Estimates, from a fitted model

ML-estimated lattice parameter [ångströms]:
P4/mmm NdAl5Cr 5.681
I4/mmm Mg3Se2O7 6.98
ZrGa4Si4 (#164) 4.413
AlP0.78Sb0.22 (#216) 5.793
Ba2FeGe2O7 (#113) 8.48
MnH4C2 (#142) 9.58
Ag3Tc2Cl8 (#152) 8.05
AlMg3N (#221) 4.313